Surrogate-model predictions

Nb$_{2}$Se(001)/ErAuSn(110) interface
functional: estimated r2SCAN+rVV10
remark: this method failed a lab check: work of separation
work of separation per unit area: 1.66 J/m²

CuAu$_{3}$(111)/SnWO$_{4}$(010) interface
functional: estimated r2SCAN+rVV10
remark: this method failed a lab check: work of separation
work of separation per unit area: 0.83 J/m²

SrCl$_{2}$(111)/PbS(111) interface
functional: estimated r2SCAN+rVV10
work of separation per unit area: 0.17 J/m²

Ti$_{9}$Se$_{2}$(010)/W$_{5}$Si$_{3}$(100) interface
functional: estimated r2SCAN+rVV10
work of separation per unit area: 2.35 J/m²

Cs(100)/hexagonal CdS(10-10) interface
functional: estimated r2SCAN+rVV10
remark: this method failed a lab check: work of separation
work of separation per unit area: 0.61 J/m²

Cmc21 MoP2(010) on P6/mmm TiB2(0001)
functional: estimated r2SCAN+rVV10
work of separation per unit area: 3.95 J/m²

P63/mmc TaS2(0001) on P63/mmc K3P(10-10)
functional: estimated r2SCAN+rVV10
remark: this method failed a lab check: work of separation
work of separation per unit area: 0.92 J/m²

P42/mnm IrO2(110) on R-3m Y2C(0001)
functional: estimated r2SCAN+rVV10
work of separation per unit area: 5.33 J/m²

Pm-3m ZrRh3(100) on C2/m PaOBr3(10-1)
functional: estimated r2SCAN+rVV10
remark: this method failed a lab check: work of separation
work of separation per unit area: 0.92 J/m²

CuAl(11-2)/BaAu$_{2}$P$_{4}$(001) interface
functional: estimated r2SCAN+rVV10
remark: this method failed a lab check: work of separation
work of separation per unit area: 2.01 J/m²

Lu$_{2}$WO$_{6}$(001)/LiB$_{3}$O$_{5}$(100) interface
functional: estimated r2SCAN+rVV10
work of separation per unit area: 2.18 J/m²

Co$_{2}$MnAl(110)/MoO$_{3}$(100) interface
functional: estimated r2SCAN+rVV10
remark: this method failed a lab check: work of separation
work of separation per unit area: 1.85 J/m²

Ni$_{2}$In$_{3}$(10-10)/tetragonal GeO$_{2}$(101) interface
functional: estimated r2SCAN+rVV10
remark: this method failed a lab check: work of separation
work of separation per unit area: 1.46 J/m²

Ho(10-10)/PrCd(100) interface
functional: estimated r2SCAN+rVV10
work of separation per unit area: 2.32 J/m²

P63/mmc Cd(0001) on R-3c Ni3C(11-23)
functional: estimated r2SCAN+rVV10
work of separation per unit area: 2.55 J/m²

Cd(0001) coating on WO$_{3}$(001) (monoclinic tungsten trioxide type)
functional: estimated r2SCAN+rVV10
remark: this method failed a lab check: a work of adhesion's change between two substrates
interface separation energy: 0.6 J/m²

Cr$_{3}$Si(110)/RbI(110) interface
functional: estimated r2SCAN+rVV10
remark: this method failed a lab check: work of separation
work of separation per unit area: 0.58 J/m²

ZrSi(111)/ZrS(001) interface
functional: estimated r2SCAN+rVV10
work of separation per unit area: 1.08 J/m²

P-3m1 ZrTe2(0001) on P4/nmm InBi(001)
functional: estimated r2SCAN+rVV10
work of separation per unit area: 0.31 J/m²

Si$_{2}$CN$_{4}$(100)/BaMg$_{2}$Sb$_{2}$(0001) interface
functional: estimated r2SCAN+rVV10
work of separation per unit area: 1.2 J/m²

LuIr$_{2}$(100)/tetragonal YSi$_{2}$(001) interface
functional: estimated r2SCAN+rVV10
work of separation per unit area: 4 J/m²

Ti$_{2}$AlN(0001)/Sc$_{3}$InN(110) interface
functional: estimated r2SCAN+rVV10
work of separation per unit area: 2.31 J/m²

Pm-3m HoTl(110) on P-3m1 Ag2F(01-11)
functional: estimated r2SCAN+rVV10
work of separation per unit area: 2.63 J/m²

P4/mcc NbTe4(100) on P-3m1 TiTe2(0001)
functional: estimated r2SCAN+rVV10
work of separation per unit area: 0.27 J/m²

NaBr(100)/RbHoS$_{2}$(0001) interface
functional: estimated r2SCAN+rVV10
work of separation per unit area: 0.16 J/m²

AlP(111)A/SnSe$_{2}$(0001) interface
functional: estimated r2SCAN+rVV10
work of separation per unit area: 0.66 J/m²

TaS$_{2}$(0001)/NbGe$_{2}$(0001) interface
functional: estimated r2SCAN+rVV10
work of separation per unit area: 1.36 J/m²

Tl(0001)/MgCl$_{2}$(0001) interface
functional: estimated r2SCAN+rVV10
remark: this method failed a lab check: work of separation
work of separation per unit area: 0.24 J/m²

TiN(100)/LaCu$_{2}$(10-11) interface
functional: estimated r2SCAN+rVV10
work of separation per unit area: 1.58 J/m²

MoC(10-10)/Mn$_{2}$Au(001) interface
functional: estimated r2SCAN+rVV10
work of separation per unit area: 4.02 J/m²

Si(111)/Cr$_{2}$O$_{3}$(0001) interface
functional: estimated r2SCAN+rVV10
work of separation per unit area: 2.17 J/m²

MoSi$_{2}$(110)/NiAl(110) interface
functional: estimated r2SCAN+rVV10
work of separation per unit area: 3.5 J/m²